According to ML-r2SCAN meta-GGA, ScGaO3 (R3c, rhombohedral) (remark: without LO-TO splitting) has a highest-frequency Γ mode without LO–TO splitting of 687 1/cm. At the ML-r2SCAN+rVV10 with HSE06 band edges level, monolayer WSe2 on RhTe2 (remark: this method failed a lab check) shows a Schottky barrier height for electrons of 1.26 eV. According to ML-HSE06 hybrid DFT, Se on the Sn site in Cs2Sn2Se2S (C2/m, monoclinic) (remark: further charges may be stable) has an acceptor level (0/-1) above Ev of 0.67 eV. At the ML-r2SCAN+rVV10 with HSE06 band edges level, Ni replacing Sb in InSb (P6_3mc, hexagonal) (remark: further charges may be stable) shows an acceptor level (0/-1) above Ev of 0.11 eV. According to ML-r2SCAN+rVV10, Cs2LiRbS4 (Fddd) has a conduction-band effective mass of 0.86 m_e. According to ML-r2SCAN+rVV10, K2MgBr4 (Cmmm, orthorhombic) has a shear modulus of 8.8 GPa. At the ML-r2SCAN+rVV10 level, the (001) W5Mo4 surface (C2/m, monoclinic) shows a workfunction of 4.33 eV. At the ML-r2SCAN meta-GGA level, the Y impurity in Mo at T = 600 K shows a Gibbs energy of GB segregation of -1.44 eV.